Output of a DFT surrogate for known or invented materials.

At the ML-RPBE level, the (10-10) surface of TiFe2TeSe2S [P63/m] shows an E<sub>ads</sub>(S) from RPBE of -0.12 eV. According to an ML model of the study of adsorption in HSE06 (starting from r2SCAN's structures), the (001) surface of BaTa2O6 [Pbam] has a HSE06-calculated nitrogen adsorption energy ΔE_N of 2.84 eV. According to ML-RPBE, the (001) face of intermetallic Ni<sub>2</sub>Pt [P-1, No. 2] has an E<sub>ads</sub>(H) from RPBE of -0.31 eV. According to ML-RPBE, the (102) face of tungsten silicide WSi<sub>2</sub> [Pnma, No. 62] has an energy of adsorption of COOH (GGA-RPBE) of -0.88 eV. At the ML-r2SCAN meta-GGA level, the (0001) face of intermetallic Ta<sub>2</sub>CoAl<sub>3</sub> [R-3m, No. 166] shows a r2SCAN-calculated hydrogen adsorption energy ΔE_H of -0.76 eV. At the ML-r2SCAN meta-GGA level, the (0001) face of holmium niobium vanadium sulfide Ho<sub>2</sub>Nb<sub>7</sub>VS<sub>14</sub> [P6<sub>3</sub>22, No. 182] shows a r²SCAN adsorption energy of OH of -2.02 eV. According to ML-BEEF-vdW, on RPBE's structures, the (001) surface of Sm2WC2 [P42/mnm] has an adsorption energy ΔE_Cl calculated with the BEEF-vdW functional of -3.01 eV. According to ML-r2SCAN meta-GGA, the (11-3) face of intermetallic SrPt<sub>2</sub>Sn<sub>3</sub> [C2/m, No. 12] has a r2SCAN-calculated hydrogen adsorption energy ΔE_H of -0.18 eV. At the ML-r2SCAN meta-GGA level, the (011) face of strontium tantalum oxide SrTa<sub>3</sub>O<sub>4</sub> [Amm2, No. 38] shows a r2SCAN-calculated hydrogen adsorption energy ΔE_H of -1.12 eV. According to an ML model of the study of adsorption in HSE06+D4 (starting from r2SCAN+rVV10's structures), the (110) face of barium strontium lithium antimonide BaSr<sub>2</sub>Li<sub>3</sub>Sb<sub>3</sub> [P4/nbm, No. 125] has a CO adsorption energy (HSE06+D4) of -0.57 eV. At the ML-RPBE level, the (10-110) surface of Ti5OAs4 [R-3m] shows an E<sub>ads</sub>(N) from RPBE of -1.09 eV. According to an ML model of the study of adsorption in HSE06+D4 (starting from r2SCAN+rVV10's structures), the (0001) face of Hf<sub>2</sub>Zr<sub>8</sub>ScMn<sub>2</sub>Ru<sub>6</sub> [R-3m, No. 166] has a HSE06-D4 E<sub>ad</sub> of S of -3.58 eV. At the ML-RPBE level, the (103) face of ordered CdSn<sub>0.5</sub>Si<sub>0.5</sub>P<sub>2</sub> [I-4, No. 82] shows an energy of adsorption of OH (GGA-RPBE) of -0.52 eV. According to ML-r2SCAN meta-GGA, the (010) face of GaCo<sub>8</sub>Ge<sub>3</sub>W<sub>4</sub> [Cmm2, No. 35] has a r²SCAN adsorption energy of NH<sub>3</sub> of -1.06 eV. According to ML-RPBE, the (10-14) face of Cd<sub>6</sub>NiGeO<sub>2</sub> [R32, No. 155] has an E<sub>ads</sub>(N) from RPBE of 1.08 eV. At the ML-r2SCAN meta-GGA level, the (111) face of intermetallic GdMgNi<sub>4</sub> [F-43m, No. 216] shows a r²SCAN adsorption energy of NH<sub>3</sub> of -0.99 eV. At the ML-BEEF-vdW, on RPBE's structures level, the (0001) face of Li<sub>7</sub>Ni<sub>8</sub>Sb<sub>21</sub>Mo [R-3, No. 148] shows an adsorption energy ΔE_S calculated with the BEEF-vdW functional of -0.66 eV. At the ML model of the study of adsorption in HSE06 (starting from r2SCAN's structures) level, the (11-20) surface of Na8As2Te [R-3m] shows a HSE06 adsorption energy of OH of -0.55 eV. At the ML-r2SCAN meta-GGA level, the (001) face of intermetallic VPtAl<sub>2</sub> [P4/mmm, No. 123] shows a r2SCAN-calculated hydrogen adsorption energy ΔE_H of -0.56 eV. At the ML-RPBE level, the (001) face of hafnium titanium mercury antimonide Hf<sub>2</sub>Ti<sub>8</sub>HgSb<sub>5</sub> [I422, No. 97] shows an E<sub>ads</sub>(H) from RPBE of -0.74 eV. According to ML-RPBE, the (112) face of scandium bismuth telluride Sc<sub>3</sub>BiTe [P4/nmm, No. 129] has an E<sub>ads</sub>(O) from RPBE of -3.07 eV. According to ML-r2SCAN meta-GGA, the (001) face of Cr<sub>7</sub>B<sub>4</sub>C<sub>4</sub> [Immm, No. 71] has a r2SCAN-calculated fluorine adsorption energy ΔE_F of -0.76 eV. At the ML-RPBE level, the (301) face of intermetallic Cu<sub>8</sub>Al [I4/mmm, No. 139] shows an energy of adsorption of CH<sub>3</sub> (GGA-RPBE) of 1.02 eV. According to ML-RPBE, the (110) face of intermetallic Ba<sub>4</sub>Pt<sub>5</sub>Cd [C2/m, No. 12] has an E<sub>ads</sub>(N) from RPBE of 0.72 eV.